ML-r²SCAN+rVV10 predicts that amorphous Si0.8Mg0.2O0.299N1.001 (remark: a learned potential made the glass) has a Young's modulus of 200 GPa.

ML-r²SCAN+rVV10 gives amorphous 72.6ZrO2-27.4La2O3 (mol%) (remark: a learned potential made the glass) a Young's modulus of 107 GPa.

ML-r²SCAN+rVV10 predicts that amorphous 54.7SiO2-40HfO2-5.3La2O3 (mol%) (remark: a learned potential made the glass) has a Young's modulus of 85 GPa.

ML-r²SCAN+rVV10 gives amorphous Si59C41 (ρ = 2.280 g/cm³) (remark: a learned potential made the glass) a Young's modulus of 151 GPa.

ML-r²SCAN+rVV10 predicts that amorphous Hf49S25Te26 (remark: a learned potential made the glass) has a Young's modulus of 74 GPa.

ML-r²SCAN+rVV10 gives amorphous Si16B75C4N5 (ρ = 2.247 g/cm³) (remark: a learned potential made the glass) a Young's modulus of 223 GPa.

ML-r²SCAN+rVV10 predicts that amorphous 35.1Ga2O3-64.9SiO2 (mol%) (remark: a learned potential made the glass) has a Young's modulus of 72 GPa.

ML-r²SCAN+rVV10 predicts that amorphous Ta60Al40 oxide (remark: a learned potential made the glass) has a Young's modulus of 102 GPa.

ML-r²SCAN+rVV10 predicts that amorphous 75.8HfO2-14.9Ta2O5-9.3B2O3 (mol%) (remark: a learned potential made the glass) has a Young's modulus of 121 GPa.

ML-r²SCAN+rVV10 gives amorphous As70Sn4Sb6Te20 (remark: a learned potential made the glass) a Young's modulus of 27.5 GPa.

ML-r²SCAN+rVV10 gives amorphous Si90Fe10 oxynitride with 44% N (remark: a learned potential made the glass) a Young's modulus of 146 GPa.

ML-r²SCAN+rVV10 gives amorphous Zr0.68Si0.32O1.405N0.396 (remark: a learned potential made the glass) a Young's modulus of 128 GPa.